Surrogate-model predictions

ML-estimated r2SCAN+rVV10 predicts that the PdCu3(100)/LaMg3(100) interface has a W_sep of 2.87 J m-2.

ML-estimated r2SCAN+rVV10 gives the Nb3Te(111)/Cr(111) interface a W_sep of 4.18 J m-2.

ML-estimated r2SCAN+rVV10 gives the Pd3B(001)/NbRuSb(110) interface (remark: this method failed a lab check: work of separation) a W_sep of 3 J m-2.

ML-estimated r2SCAN+rVV10 gives Ce(111) deposited on Ti-terminated Ti2AlC(0001) (remark: this method has passed no lab check, and failed one on pairs that react) a W_sep of 3.04 J m-2.

ML-estimated r2SCAN+rVV10 gives Al(111) on TaN(10−11) (ε-TaN structure) (remark: this method has passed no lab check, and failed one on pairs that react) a W_sep of 2.51 J m-2.

ML-estimated r2SCAN+rVV10 gives the ScF3(110)/BeS(110) interface a W_sep of 0.78 J m-2.

ML-estimated r2SCAN+rVV10 predicts that the PtSb(10-11)/β-MoTe2(001) interface has a W_sep of 1.02 J m-2.

ML-estimated r2SCAN+rVV10 gives Ca(111) deposited on OsO2(110) (remark: this method has passed no lab check, and failed one on pairs that react) a W_sep of 3.81 J m-2.